A fitted model's guesses for real and hypothetical materials

* orthorhombic MnCo$_6$Al$_5$ intermetallic (space group No. 65), (010)-oriented surface: an ML model of the study of adsorption in HSE06+D4 (starting from r2SCAN's structures) HSE06-D4 adsorption energy of OH -0.81 eV
* trigonal iron aluminum germanide Fe$_2$Al$_5$Ge$_3$ (space group No. 147): ML-r2SCAN meta-GGA B$_0$ 102 GPa
* ML phosphorene supported on graphite: ML-r2SCAN+rVV10 unrelaxed work of separation W$_{sep}$ 0.34 J/m²
* B (space group Pnnm), interstitial B: ML-DD-RSH-CAM (remark: further charges may be stable) (1+/0) CTL above the VBM 2.12 eV
* orthorhombic silver magnesium aluminum telluride AgMg$_2$AlTe$_4$ (space group No. 31): ML-r2SCAN meta-GGA predicted bandgap 2.38 eV
* orthorhombic Zn$_{14}$In$_8$Ga$_2$Pd$_{15}$ intermetallic (space group No. 44): ML-r2SCAN meta-GGA heat of formation -0.45 eV atom⁻¹
* cubic TiC(100) on top of cubic GaSb(100), fit 2: ML-r2SCAN+rVV10 (remark: this method failed a lab check) work of separation W$_{sep}$ 1.18 J/m²
* interface between ZrPt$_3$ and CdS(10$\bar{1}$0): ML-r2SCAN meta-GGA interfacial energy 1.01 J/m²